| Formula | Space group | Case | Functional | Remark | Result |
|---|---|---|---|---|---|
| PbThP2O8 | I-4m2 | - | ML-HSE | - | predicted VBM–CBM gap 5.80 eV |
| hexagonal YCu5(10-10)/cubic HfO2(110) interface, lattice match 2 | - | - | ML-r2SCAN+rVV10 | this method failed a lab check | work of separation W_sep 2.05 J m-2 |
| Si–Mg–O–N glass (22.1 at.% Si, 18.8 at.% Mg, 51.4 at.% O and 7.7 at.% N) | - | - | ML-r2SCAN+rVV10 | a learned potential made the glass | energy of formation from the elements -2.72 eV atom⁻¹ |
| monolayer HfS2 on Ta(110) | - | - | ML-r2SCAN+rVV10 | - | unrelaxed work of separation W_sep 2.54 J m-2 |
| Cr3PdN | Pm-3m | V_Pd^0, Pd-rich | ML-r²SCAN | - | ΔE_f 2.51 eV |
| Al–Hf–Si–Ti–O glass (13.5 at.% Al, 9.3 at.% Hf, 8.2 at.% Si, 4.6 at.% Ti and 64.4 at.% O) | - | - | ML-r2SCAN+rVV10 | a learned potential made the glass | energy of formation from the elements -3.29 eV atom⁻¹ |
| Gd2SbS2 | Imm2 | - | ML-r²SCAN | - | shear elastic modulus 34.2 GPa |
| Ta–Bi–Ge–O glass (16.9 at.% Ta, 12.4 at.% Bi, 3.3 at.% Ge and 67.4 at.% O) | - | - | ML-r2SCAN+rVV10 | a learned potential made the glass | Young's modulus 70 GPa |
| Rb3SmAs2S8 | C2/c | (110) surface, from the bulk band edges | ML-r2SCAN+rVV10 | 4f levels left out | IP 5.76 eV |
| Sc3In3Si2O12 | R-3 | (0001) surface | ML-r²SCAN | - | IP 5.56 eV |
| Sr3Mg3Ga2Fe2Co2 | P63/m | - | ML-r²SCAN | - | shear elastic modulus 21.9 GPa |
| BiPd4Te7 | R3 | V_Pd^0, Pd-rich | ML-r²SCAN | - | ΔE_f 1.07 eV |
| Sr9Cu3Rh2Au4 | P4/nmm | - | ML-r2SCAN+rVV10 | - | shear elastic modulus 19.3 GPa |
| Cd3PdO2(GaO3)2 | C2/m | - | ML-r²SCAN | - | formation energy from the elements -1.40 eV atom⁻¹ |
| BiZn2ScO6 | R3 | (02-21) slab, from the bulk band edges | ML-HSE | - | IP 7.82 eV |
| Zr5Ga2C3 | R-3m | - | ML-HSE | - | predicted VBM–CBM gap 0.00 eV |